Values estimated by a neural network for known or invented materials (not first-principles results).

ML-r2SCAN on a learned potential's paths run on FeAu7 (#225), Au diffusion via vacancies, path: the easiest finished: barrier height for migration = 0.46 eV
ML-r2SCAN on a learned potential's paths run on Mo4O11 (#9), O diffusion via vacancies, ion charge: 2, path: the easiest finished: barrier height for migration = 0.88 eV
ML-r2SCAN on a learned potential's paths run on zinc blende ZnPo, diffusion of interstitial Zn, ion charge: 2, path: the easiest finished: barrier height for migration = 0.30 eV
ML-r2SCAN+U on a learned potential's paths run on AsO2 (P21/c), O migration by the vacancy mechanism, charge: -2, path: the easiest finished: barrier height for migration = 0.71 eV
ML-r2SCAN on a learned potential's paths run on Sr3S2Pt4 (#12), Pt diffusion via vacancies, path: the easiest finished: barrier height for migration = 1.29 eV
ML-r2SCAN on a learned potential's paths run on SrCuO2 (#123), O diffusion via vacancies, path: the easiest finished: barrier height for migration = 0.99 eV
ML-HSE06 on a learned potential's paths run on K3HoSi3O9 (Pmn21), K migration by the interstitial mechanism, charge: 2, path: the easiest finished: barrier height for migration = 0.59 eV
ML-r2SCAN on a learned potential's paths run on GaP (#216), diffusion of interstitial Ga, ion charge: 3, path: the easiest finished: barrier height for migration = 0.92 eV
ML-r2SCAN on a learned potential's paths run on HfSi (#62), Si diffusion via vacancies, path: the easiest finished: barrier height for migration = 0.93 eV
ML-HSE06 on a learned potential's paths run on Sr4Mn3O10 (#139), O diffusion via vacancies, ion charge: -2, path: the easiest finished: barrier height for migration = 1.00 eV
ML-r2SCAN on a learned potential's paths run on UHf4C5 (R-3m), C migration by the vacancy mechanism, path: the easiest finished: barrier height for migration = 3.96 eV
ML-HSE06 on a learned potential's paths run on La5Mo2O12 (#5), La diffusion via vacancies, ion charge: 3, path: the easiest finished: barrier height for migration = 2.27 eV
ML-r2SCAN on a learned potential's paths run on Ti2MoAl2 (#12), Ti diffusion via vacancies, path: the easiest finished: barrier height for migration = 0.99 eV
ML-r2SCAN on a learned potential's paths run on Hf7Ru6B8 (#175), diffusion of interstitial B, path: the easiest finished: barrier height for migration = 0.86 eV
ML-r2SCAN+rVV10 on a learned potential's paths run on Ca5Sn2As6 (#55), diffusion of interstitial Ca, ion charge: 2, path: the easiest finished: barrier height for migration = 0.75 eV
ML-HSE06 on a learned potential's paths run on K2Hf2Ag2Te3S3 (#42), Hf diffusion via vacancies, ion charge: 2, path: the easiest finished: barrier height for migration = 1.32 eV
ML-r2SCAN on a learned potential's paths run on CaHgP2O7 (#2), O diffusion via vacancies, ion charge: -2, path: the easiest finished: barrier height for migration = 0.65 eV
ML-r2SCAN on a learned potential's paths run on MgTiO3 (#148), diffusion of interstitial Mg, ion charge: 2, path: the easiest finished: barrier height for migration = 2.17 eV
ML-HSE06 on a learned potential's paths run on Ag2CdGeSe2S2 (#5), Ag diffusion via vacancies, ion charge: 1, path: the easiest finished: barrier height for migration = 0.50 eV
ML-r2SCAN on a learned potential's paths run on Ru4Zn5 (I4/mmm), Zn migration by the vacancy mechanism, path: the easiest finished: barrier height for migration = 0.58 eV
ML-r2SCAN on a learned potential's paths run on TiPN2 (P4/mmm), N migration by the vacancy mechanism, path: the easiest finished: barrier height for migration = 1.39 eV
ML-HSE06 on a learned potential's paths run on Ca3ZnTe4 (P-43m), Ca migration by the interstitial mechanism, charge: 2, path: the easiest finished: barrier height for migration = 0.50 eV
ML-r2SCAN on a learned potential's paths run on SrAg2ZnIn (#44), diffusion of interstitial Zn, path: the easiest finished: barrier height for migration = 0.22 eV
ML-HSE06 on a learned potential's paths run on SrLa2GeN4 (#63), diffusion of interstitial La, ion charge: 3, path: the easiest finished: barrier height for migration = 1.02 eV